Estimates, from a fitted model

For each compound: ML-estimated mean atomic volume [Å³]; ML-estimated highest phonon frequency ω_max [cm⁻¹]; ML-estimated characteristic Debye temperature [kelvin]; ML-estimated bulk modulus [GPa]
P5AuBr5NOF, 25, 1200, 146, 13
KC4SNa0.1O2.9F9, 13.8, 1600, 209, 10
KNbMgH2O5, 11.9, 2100, 423, 57
CaAs2S2O4F12, 15.2, 1200, 204, 13
Ge6Te2H4SeCl2, 22, 1700, 192, 22
KCe4LuW2O14, 14.0, 830, 362, 120
CaYPO5, 12.4, 1100, 526, 110
TiGeC2S2O7, 16.7, 1600, 292, 19